README: all listed values are machine-learned estimates of what the stated method would give and should not be cited as calculations or measurements. Some random noise has been added.

The surrogate HSE06 binding energy (neutral pair relative to its separate neutral parts, positive if bound) for TiO2 (P42/mnm) containing C at a site normally held by O and an extra Ti atom between lattice sites as nearest neighbours is 2.8 eV.
With surrogate r2SCAN+rVV10, the interfacial work of separation (both surfaces relaxed, impurity retained by the one that binds it more strongly) for Al-ended LiAlO2(101) (γ-LiAlO2 structure) covered first with a sheet density of 4.8e14 F atoms per cm² and then with Pd(111) (remark: this method failed a lab check: a work of adhesion's change between two substrates) is 2.0 J/m².
The value we adopt for the surrogate HSE06 neutral-state binding energy of a complex of a single C atom replacing O and Ba at a site normally held by Sc at nearest-neighbour separation in bixbyite Sc2O3 is about 1.7 eV.
Q: What is the surrogate r2SCAN+rVV10 relaxed separation work for the Sb(0001)-on-B-type pentoxide-type Ta2O5(100) interface carrying 0.86 ML of Ti (remark: this method failed a lab check: a work of adhesion's change between two substrates)? A: about 0.9 J/m².
Density functional theory with surrogate r2SCAN puts the minimum segregation energy (interface minus semiconductor interior, at the most favourable site) for substitutional Ga on the Si site at the interface between Ag3Sb (relaxed from COD 1510041) and Si(111) (remark: an idealized interface) at about -0.8 eV.
If surrogate HSE06 is used for bulk 2H-MoS2 with an interstitial Mo atom sitting right next to one Nb atom in place of a host Mo atom, the resulting association energy (energy released on pairing, with all species neutral) is 1.0 eV.
For an interface holding a sheet density of 7.5e14 Al atoms per cm² between Bi(0001) and ZrO2(001) (baddeleyite structure) (remark: not checked against measurements), the surrogate r2SCAN work of separation after relaxation is about 0.8 J/m².
The defect-defect binding energy that surrogate HSE06 assigns to a pair of adjacent defects in TiO2 (P42/mnm) comprising interstitial W and W at an interstitial site (remark: all defects neutral) is about -0.01 eV.
Using surrogate r2SCAN+rVV10, we find that the work of separation (relaxed, with the impurity staying on whichever surface gives the lower energy) for RuAl(110) bonded to Al2O3(100) (β-gallia structure) with Al at a dose of 3.1e14 cm^-2 in between (remark: this method failed a lab check: a work of adhesion's change between two substrates) is 0.9 J/m².
